| crystal | space group | functional | static electronic birefringence |
|---|---|---|---|
| K3Ru2Cl9 | P63/mmc | ML-r2SCAN+rVV10 shifted to the HSE06 gap | 0.12 |
| zinc gallium hafnium sulfide (ZnGa$_2$HfS$_6$) | #176 | ML-r2SCAN+rVV10 shifted to the HSE06 gap | 0.14 |
| cesium lutetium hafnium oxide (Cs$_2$Lu$_4$HfO$_{13}$) | #62 | ML-r2SCAN shifted to the HSE06 gap | 0.06 |
| BaCuFeSe3 | P-1 | ML-r2SCAN+rVV10 shifted to the HSE06 gap | 0.4 |
| silver barium zirconium fluoride (AgBaZr$_2$F$_{11}$) | #87 | ML-r2SCAN shifted to the HSE06 gap | 0.017 |
| InAg3Sb4S12 | Pnma | ML-r2SCAN+rVV10 shifted to the HSE06 gap | 0.20 |
| Cs2LaYTe4 | P2/m | ML-r2SCAN shifted to the HSE06 gap with spin–orbit coupling | 0.13 |
| rubidium protactinium hafnium oxide (RbPaHfO$_5$) | #15 | ML-r2SCAN shifted to the HSE06 gap | 0.06 |
| C$_{11}$H$_{13}$OSb$_4$I | #1 | ML-r2SCAN+rVV10 shifted to the HSE06 gap | 0.25 |
| Sr2SmTaO6 | R-3 | ML-r2SCAN shifted to the HSE06 gap | 0.022 |
| cesium rhenium iodide (CsReI$_8$) | #12 | ML-r2SCAN shifted to the HSE06 gap | 0.9 |
| Sn$_2$NpSm$_2$NaH$_2$O$_{11}$ | #1 | ML-r2SCAN shifted to the HSE06 gap | 0.06 |
| potassium copper mercury chloride (K$_2$CuHgCl$_6$) | #129 | ML-r2SCAN+U+rVV10 shifted to the HSE06 gap | 0.13 |
| actinium vanadium oxide (Ac$_{25}$VO$_{40}$) | #5 | ML-r2SCAN shifted to the HSE06 gap | 0.005 |
| MgLa2PdO6 | P21/c | ML-r2SCAN shifted to the HSE06 gap | 0.025 |
| mullite-type Ga$_4$Bi$_2$O$_9$ | - | ML-r2SCAN+rVV10 shifted to the HSE06 gap | 0.04 |